Estimates, from a fitted model

# ML-estimated fundamental gap [eV]; ML-estimated Debye temperature Θ_D [K]
SrAgSb₀.₄As₀.₆: 0.58, 225
magnesium zinc phosphide (Mg₂ZnP₂) [P3̄m1, No. 164]: 1.84, 425
ZnAg2As2O7: 2.89, 279
cesium aluminum sulfide (CsAlS₂): 4.70, 187
Hg2GePd2S6: 1.83, 190
Pd(SbO₃)₂: 1.55, 465
strontium aluminum oxide (SrAl₄O₄): 2.64, 574
La₃Pr₂Er₆Ga₃S₂₁: 2.22, 287
Cs₂SnI₄.₂Br₁.₈: 1.45, 102
yttrium sulfide (YS₂): 2.16, 349
manganese thallium gallium iodide (MnTl₄Ga₂I₁₂): 2.42, 103
potassium sodium zinc telluride (K₁.₉Na₀.₁ZnTe₂): 2.79, 159
niobium tungsten oxide (Nb₀.₉₆₂₅W₀.₀₃₇₅O₂): 0.58, 568
Bi₁.₇₈Sb₀.₂₂Te₃: 0.17, 160
Ba0.81Ca0.19ZrO3: 4.92, 531
lithium iron chloride (Li₂FeCl₄): 3.46, 285
cesium sodium phosphide (CsNa₂P): 1.03, 194
K₅GeAs₃: 1.08, 195
LaTlTe2: 1.26, 148
cesium silver sulfide (Cs₂Ag₄S₃): 1.53, 160
lutetium terbium vanadium oxide (Lu₀.₂₃Tb₀.₇₇VO₄) [I4₁/amd, No. 141]: 3.57, 414
YMnO₂.₉₇S₀.₀₃: 1.38, 504
titanium copper oxide (Ti₀.₉₇Cu₀.₀₃O₂): 3.19, 713
CaSe0.05S0.95: 4.40, 431